These calculated values have been blurred a little, so none is exact

* wurtzite AlN (P63mc), Y on Al's site next to Zr on Al's site: approximate HSE binding energy Eb for neutral pair from neutral constituents (energy released on pairing) 0.84 eV
* silicon (Si), interstitial cobalt adjacent to a substitutional zinc atom: approximate HSE (+/0) thermodynamic transition level above the valence band edge 0.3 eV
* alpha-alumina (R-3c), gallium replacing aluminum adjacent to calcium replacing aluminum: approximate HSE (+/0) thermodynamic transition level below the conduction band edge 7.47 eV
* 4H-SiC (P63mc), vacancy of Si next to interstitial O: approximate HSE (remark: v_Si–O_i(-2) can rearrange into a lower defect; v_Si–O_i can rearrange into a lower defect) (-/2-) thermodynamic transition level above the valence band edge 2.23 eV